Surrogate-model predictions

- diamond cubic Si (Fd-3m), Cr_i-O_i pair: ML-estimated HSE06 binding energy (Fermi level at mid-gap) 0.53 eV
- wurtzite AlN (P63mc), In substituting for Al immediately neighbouring Si substituting for Al: ML-predicted HSE06 binding energy with pair and constituents neutral 0.17 eV
- wurtzite GaN (P63mc), Fe_i interstitial beside boron on the gallium site: ML-HSE06 (remark: shallow levels aren't counted) transition level above valence band (+1/0) 2.72 eV
- β-Ga2O3, nearest-neighbor pair of Mn on the Ga site and Mg substituting for Ga: ML-estimated HSE06 complex binding energy with E_F at mid-gap 0.14 eV